Machine-learning estimates for possibly hypothetical materials (not first-principles results):

crystal & symmetry & theory & effective mass of electrons [mₑ] \\
\hline
LaPaN2S & I4mm & ML-r²SCAN & 1.40 \\
Ca2PbZrO6 & R-3 & ML-r²SCAN & 0.68 \\
Mg11Mo12O48 & P-1 & ML-r²SCAN+U & 34 \\
Li3H5Se4O16 & P-1 & ML-r²SCAN & 0.70 \\
RbPd3O6 & C2/m & ML-r²SCAN & 5.2 \\
Ta3SeBr6Cl & Pm & ML-r²SCAN+rVV10 & 2.9 \\
Na4PuSe4 & C2/m & ML-r²SCAN+rVV10 & 10.1 \\
KSr7Bi3Te3 & R3 & ML-r²SCAN+rVV10 & 0.33 \\
Ba2ZnSbAs & Cmc2_1 & ML-r²SCAN+rVV10 & 0.42 \\
SrLa6Al2Zn3S16 & Cccm & ML-r²SCAN+rVV10 & 1.02 \\
Tl2PbNpCl8 & P2/m & ML-r²SCAN+rVV10 & 20.3 \\
Fr4LaSe2F15 & P-1 & ML-r²SCAN & 8.1 \\
RbSc2Se3O3F3 & Imma & ML-r²SCAN & 0.62 \\
Gd7Cu2As7P2S14Cl2 & P2_1/c & ML-r²SCAN+rVV10 & 3.0 \\
MgSi8H7Pt & P-1 & ML-r²SCAN+rVV10 & 0.48 \\
VTiIn2O6 & P-1 & ML-r²SCAN+U & 0.68 \\
HgBeS2 & R3 & ML-r²SCAN+rVV10 & 0.253 \\
MgHgCl2 & R-3m & ML-r²SCAN+rVV10 & 0.42 \\
K2Sr2Li2PaAgCl13 & Cmc21 & ML-r²SCAN+rVV10 & 13.0 \\
Co2Fe3Nb(VO4)6 & R3 & ML-r²SCAN+U & 14.8 \\
CsAsBrF3 & P-1 & ML-r²SCAN & 2.8 \\
Ba5NbN5 & Pbcm & ML-r²SCAN & 0.65 \\
Rb2V4O9 & Pmma & ML-r²SCAN+U & 18.9 \\
KTl2Co7O14 & P1 & ML-r²SCAN+U & 1.47 \\
Na2CaV4O12 & P4/nbm & ML-r²SCAN & 9.5 \\
RbPmTlCl5 & Aem2 & ML-r²SCAN+rVV10 & 1.50 \\
La2(N3)NF2 & P4_12_12 & ML-r²SCAN & 2.30 \\
SrNb2AgMoAsO10 & P-1 & ML-r²SCAN & 2.8 \\
C7Cl6FNO & P21/c & ML-r²SCAN+rVV10 & 5.1 \\
CsRb2Pa9N12O6 & Pmn2_1 & ML-r²SCAN+rVV10 & 6.3 \\
GaCr2VO6 & R3 & ML-r²SCAN+U & 10.2 \\
C22H16N2 & P-1 & ML-r²SCAN+rVV10 & 3.7 \\